{"compound": "Ta(110) on CuAlO2(01−12) (delafossite structure)", "method": "ML-r²SCAN+rVV10 with HSE06 band edges", "electron barrier [eV]": 1.77}
{"compound": "interface between Sn (100) and CaCO3 (10−14) (calcite structure)", "method": "ML-r²SCAN+rVV10 with HSE06 band edges", "electron barrier [eV]": 3.68}
{"compound": "interface between Pt3Sn (111) and La-terminated La2SiO5 (010) (X1 oxyorthosilicate structure)", "method": "ML-r²SCAN+rVV10 with HSE06 band edges", "electron barrier [eV]": 3.12}
{"compound": "Mo(110) on MgTiO3(10−14) (ilmenite structure)", "method": "ML-r²SCAN+rVV10 with HSE06 band edges", "electron barrier [eV]": 0.91}
{"compound": "interface between Ca (111) and YF3 (111) (β-YF3 structure)", "method": "ML-r²SCAN+rVV10 with HSE06 band edges", "electron barrier [eV]": 2.35}
{"compound": "interface between In (101) and LiTaO3 (10−10) (lithium niobate structure)", "method": "ML-r²SCAN+rVV10 with HSE06 band edges", "electron barrier [eV]": 1.00}
{"compound": "interface between Ag (111) and Ca-terminated CaZrO3 (010) (orthorhombic perovskite structure)", "method": "ML-r²SCAN+rVV10 with HSE06 band edges", "electron barrier [eV]": 2.54}
{"compound": "Ga(010) on B2O3(01−11) (trigonal boria structure)", "method": "ML-r²SCAN+rVV10 with HSE06 band edges", "electron barrier [eV]": 3.46}
{"compound": "interface between K (110) and Nb2O5 (111) (B-type pentoxide structure)", "method": "ML-r²SCAN+rVV10 with HSE06 band edges", "electron barrier [eV]": 0.23}
{"compound": "interface between Ag (111) and Ta3N5 (011) (pseudobrookite structure)", "method": "ML-r²SCAN+rVV10 with HSE06 band edges", "electron barrier [eV]": 0.03}
{"compound": "TiN(001) on BaO(001) (rock salt structure)", "method": "ML-r²SCAN+rVV10 with HSE06 band edges", "electron barrier [eV]": 0.32}
{"compound": "interface between Pt (111) and TiO2-terminated BaTiO3 (001) (cubic perovskite structure)", "method": "ML-r²SCAN+rVV10 with HSE06 band edges", "electron barrier [eV]": 0.54}
{"compound": "interface between Ga (010) and BaO-terminated BaZrO3 (001) (cubic perovskite structure)", "method": "ML-r²SCAN+rVV10 with HSE06 band edges", "electron barrier [eV]": 1.22}
{"compound": "interface between CuPd (110) and CaWO4 (001) (scheelite structure)", "method": "ML-r²SCAN+rVV10 with HSE06 band edges", "electron barrier [eV]": 1.49}
{"compound": "interface between Ru (0001) and MgO (001) (rock salt structure)", "method": "ML-r²SCAN+rVV10 with HSE06 band edges", "electron barrier [eV]": 3.77}
{"compound": "interface between Pt3Sn (111) and YOF (0001) (rhombohedral oxyfluoride structure)", "method": "ML-r²SCAN+rVV10 with HSE06 band edges", "electron barrier [eV]": 3.85}